Within ML-r²SCAN, FrK₂RbBr₄ [No. 2] is found to have a r2SCAN gap without the coupling of 4.77 eV.
BaAg2 [Imma] was studied in ML-r²SCAN, where its Poisson ratio equals 0.311.
VAl₂PO₈ [No. 84] was studied in ML-r2SCAN shifted to the HSE06 gap, where its birefringence at long wavelengths equals 0.079.
Within ML-r²SCAN, TiMn3Ir2Al2 [P-4m2] is found to have a states at Fermi level with spin-orbit coupling of 0.496 per eV per atom.